Surrogate-model predictions for materials that may not exist (not calculations)

When V₅Rh₄Ga (No. 123) is calculated with ML-r²SCAN, the interband imaginary permittivity ε″ at 0.75 eV is 51.0.
When LaPt₄Zn (No. 216) is calculated with ML-r²SCAN, the interband imaginary permittivity ε″ at 0.75 eV is 40.3.
We ran ML-r²SCAN on ScNb₃In₆Ag₆Au₂ (No. 8) and found that its interband imaginary permittivity ε″ at 0.75 eV is 42.5.
When Sr₃GaNi₄Sn₂C₂ (No. 74) is calculated with ML-r²SCAN, the interband imaginary permittivity ε″ at 0.75 eV is 28.7.
When Dy₂Fe₁₂Co₃Ni₂₃Sn (No. 127) is calculated with ML-r²SCAN, the interband imaginary permittivity ε″ at 0.75 eV is 47.8.
We ran ML-r²SCAN on MgPtZn₂ (No. 123) and found that its interband imaginary permittivity ε″ at 0.75 eV is 29.0.
We ran ML-r²SCAN on Sc₃NbSn₂C₂ (No. 156) and found that its interband imaginary permittivity ε″ at 0.75 eV is 32.8.
We ran ML-r²SCAN on Sr₃Hf₂MnSi₃Ir₃ (No. 63) and found that its interband imaginary permittivity ε″ at 0.75 eV is 23.3.
We ran ML-r²SCAN on YTlInCoNi (No. 65) and found that its interband imaginary permittivity ε″ at 0.75 eV is 43.9.
We ran ML-r²SCAN on Ti₂RhCu (No. 139) and found that its interband imaginary permittivity ε″ at 0.75 eV is 61.
When Cu4Al (I4/m) is calculated with ML-r²SCAN, the interband imaginary permittivity ε″ at 0.75 eV is 14.6.
When Y₂MgNi₂ (No. 65) is calculated with ML-r²SCAN, the interband imaginary permittivity ε″ at 0.75 eV is 42.5.
When Pd₅CuBi₂ (No. 51) is calculated with ML-r²SCAN, the interband imaginary permittivity ε″ at 0.75 eV is 55.
When Mg4Ti2Co7Sn2P (R-3m) is calculated with ML-r²SCAN, the interband imaginary permittivity ε″ at 0.75 eV is 27.6.
We ran ML-r²SCAN on Y₃Rh₅ (No. 55) and found that its interband imaginary permittivity ε″ at 0.75 eV is 56.
When Hf2NiPt5 (Pbam) is calculated with ML-r²SCAN, the interband imaginary permittivity ε″ at 0.75 eV is 3.88.